Estimated by a model fitted to DFT

{"compound": "BaZnO2 (10-10)/YPO4 (110) stack", "method": "estimated r²SCAN+rVV10", "W_sep [J/m²]": 1.09}
{"compound": "Fm-3m LaH2(111) on P63/m Nb3Se4(11-20)", "method": "estimated r²SCAN+rVV10", "W_sep [J/m²]": 1.18}
{"compound": "ErMg (111)/PrMg2 (111) stack", "method": "estimated r²SCAN+rVV10", "W_sep [J/m²]": 1.98}
{"compound": "Pd3Sn (111)/tetragonal MoO2 (100) stack", "method": "estimated r²SCAN+rVV10", "W_sep [J/m²]": 1.13}
{"compound": "Ni2Ge (101)/TiSb2 (110) stack", "method": "estimated r²SCAN+rVV10", "W_sep [J/m²]": 2.48}
{"compound": "PbCl2 (100)/SrMg2Sb2 (10-11) stack", "method": "estimated r²SCAN+rVV10", "W_sep [J/m²]": 0.51}
{"compound": "Pd (110)/Nb (110) stack", "method": "estimated r²SCAN+rVV10", "W_sep [J/m²]": 5.09}
{"compound": "Pt3Sn (111) bonded to rock salt-type LiF (110)", "method": "estimated r²SCAN+rVV10", "remark": "this method failed a lab check: a work of adhesion's change between two substrates", "W_sep [J/m²]": 0.59}